- melt-quenched amorphous As$_{0.36}$Sb$_{0.13}$Se$_{0.51}$: ML-r2SCAN with HSE06's shift (remark: a learned potential made the glass; this method failed a lab check) predicted Tauc gap 1.37 eV
- melt-quenched amorphous SiAlO$_{x}$N$_{y}$ (Si:Al = 89:11, O:N = 9:91): ML-r2SCAN with HSE06's shift (remark: a learned potential made the glass; this method failed a lab check) predicted Tauc gap 4.65 eV